# Values estimated by a neural network for possibly hypothetical materials

With ML-r²SCAN+rVV10 with HSE06 band edges, we obtain for cubic SiGe(110)/cubic InP(110) a valence offset (film less substrate) of 0.84 eV.
With ML-r²SCAN+rVV10 with HSE06 band edges, we obtain for cubic SrCl<sub>2</sub>(111)/tetragonal CuGaSe<sub>2</sub>(101) a valence offset (film less substrate) of -2.94 eV.
Calculations on rhombohedral KLaO<sub>2</sub>(10-14)/cubic SrTiO<sub>3</sub>(100), lattice match 4 with ML-r²SCAN+rVV10 with HSE06 band edges yield a valence offset (film less substrate) of -0.33 eV.
Calculations on I4/m Ba2CaWO6(101) on Pnma GeS(100) with ML-r²SCAN+rVV10 with HSE06 band edges yield a valence offset (film less substrate) of -1.50 eV.
Calculations on cubic La<sub>2</sub>Zr<sub>2</sub>O<sub>7</sub>(110)/hexagonal CdS(10-10) with ML-r²SCAN+rVV10 with HSE06 band edges yield a valence offset (film less substrate) of -1.08 eV.
Calculations on orthorhombic BiInO<sub>3</sub>(110)/rhombohedral RbErS<sub>2</sub>(0001) with ML-r²SCAN+rVV10 with HSE06 band edges (remark: 4f levels left out) yield a valence offset (film less substrate) of -1.60 eV.
Calculations on F-43m LiZnP(110) on P-3m1 SrMg2As2(0001) with ML-r²SCAN+rVV10 with HSE06 band edges yield a valence offset (film less substrate) of 0.24 eV.
With ML-r²SCAN+rVV10 with HSE06 band edges, we obtain for trigonal HfS<sub>2</sub>(0001)/orthorhombic SrGeO<sub>3</sub>(001) a valence offset (film less substrate) of 0.39 eV.
Calculations on rhombohedral NaRhO<sub>2</sub>(0001)/cubic Si(100) with ML-r²SCAN+rVV10 with HSE06 band edges yield a valence offset (film less substrate) of -0.96 eV.
Calculations on rhombohedral RbLuO<sub>2</sub>(0001)/tetragonal BaAu<sub>2</sub>O<sub>4</sub>(100) with ML-r²SCAN+rVV10 with HSE06 band edges yield a valence offset (film less substrate) of 0.89 eV.
Calculations on Fd-3m MgAl2O4(100) on R-3m Ba3P2O8(0001) with ML-r²SCAN+rVV10 with HSE06 band edges yield a valence offset (film less substrate) of -1.18 eV.
With ML-r²SCAN+rVV10 with HSE06 band edges, we obtain for cubic LiI(110)/orthorhombic Te<sub>2</sub>SO<sub>7</sub>(010) a valence offset (film less substrate) of 3.52 eV.
Calculations on tetragonal Sr<sub>4</sub>P<sub>2</sub>O(001)/monoclinic GdTaO<sub>4</sub>(001) with ML-r²SCAN+rVV10 with HSE06 band edges (remark: 4f levels left out) yield a valence offset (film less substrate) of 3.71 eV.
Calculations on I4/m Ga2Te5(101) on P-43m Cu3TaS4(100) with ML-r²SCAN+rVV10 with HSE06 band edges yield a valence offset (film less substrate) of 0.32 eV.
With ML-r²SCAN+rVV10 with HSE06 band edges, we obtain for rhombohedral Sb<sub>2</sub>Te<sub>3</sub>(0001)/cubic CdF<sub>2</sub>(110) a valence offset (film less substrate) of 3.66 eV.
Calculations on tetragonal AgGaS<sub>2</sub>(101)/orthorhombic SrIn<sub>2</sub>O<sub>4</sub>(001) with ML-r²SCAN+rVV10 with HSE06 band edges yield a valence offset (film less substrate) of 1.67 eV.
Calculations on orthorhombic SrTa<sub>2</sub>O<sub>6</sub>(001)/tetragonal InGaAs<sub>2</sub>(100) [zincblende (110)] with ML-r²SCAN+rVV10 with HSE06 band edges yield a valence offset (film less substrate) of -3.72 eV.
With ML-r²SCAN+rVV10 with HSE06 band edges, we obtain for cubic BaO(100)/cubic Li<sub>2</sub>Se(111), lattice match 4 a valence offset (film less substrate) of -0.32 eV.
Calculations on Imma Ca3GeO(110) on I-4 ZnGa2S4(100) with ML-r²SCAN+rVV10 with HSE06 band edges yield a valence offset (film less substrate) of 2.55 eV.
With ML-r²SCAN+rVV10 with HSE06 band edges, we obtain for cubic NaCl(110)/orthorhombic SrCaSi(101) a valence offset (film less substrate) of -5.23 eV.
Calculations on tetragonal ThOS(001)/monoclinic Te<sub>2</sub>O<sub>5</sub>(100), lattice match 3 with ML-r²SCAN+rVV10 with HSE06 band edges yield a valence offset (film less substrate) of 1.77 eV.
Calculations on cubic AlSb(110)/cubic SrO(100) with ML-r²SCAN+rVV10 with HSE06 band edges yield a valence offset (film less substrate) of 2.52 eV.
With ML-r²SCAN+rVV10 with HSE06 band edges, we obtain for orthorhombic Si<sub>2</sub>N<sub>2</sub>O(110)/monoclinic BiVO<sub>4</sub>(010) a valence offset (film less substrate) of 0.27 eV.
With ML-r²SCAN+rVV10 with HSE06 band edges, we obtain for I41/a ZrGeO4(112) on P42/nmc Zn3P2(100) a valence offset (film less substrate) of -3.55 eV.
With ML-r²SCAN+rVV10 with HSE06 band edges, we obtain for C2/m AlNbO4(001) on Pa-3 RuS2(100) a valence offset (film less substrate) of -2.26 eV.
With ML-r²SCAN+rVV10 with HSE06 band edges, we obtain for trigonal SrZn<sub>2</sub>As<sub>2</sub>(10-11)/cubic YN(100) a valence offset (film less substrate) of 0.93 eV.
With ML-r²SCAN+rVV10 with HSE06 band edges, we obtain for orthorhombic Ag<sub>3</sub>PSe<sub>4</sub>(010)/HfO<sub>2</sub>(001) [Pbca] a valence offset (film less substrate) of 2.86 eV.
With ML-r²SCAN+rVV10 with HSE06 band edges, we obtain for orthorhombic LaAsTe(101)/tetragonal CaTiO<sub>3</sub>(100) a valence offset (film less substrate) of 3.21 eV.
With ML-r²SCAN+rVV10 with HSE06 band edges, we obtain for cubic ZnGa<sub>2</sub>O<sub>4</sub>(110)/tetragonal GeO<sub>2</sub>(100), lattice match 2 a valence offset (film less substrate) of 0.62 eV.
With ML-r²SCAN+rVV10 with HSE06 band edges, we obtain for tetragonal OsAl<sub>2</sub>(001)/cubic YN(100) a valence offset (film less substrate) of 0.77 eV.
Calculations on monoclinic XeF<sub>4</sub>(10-2)/cubic CuBr(100) with ML-r²SCAN+rVV10 with HSE06 band edges yield a valence offset (film less substrate) of -2.62 eV.
With ML-r²SCAN+rVV10 with HSE06 band edges, we obtain for P61 In2Se3(10-10) on P212121 As2O5(100) a valence offset (film less substrate) of 2.82 eV.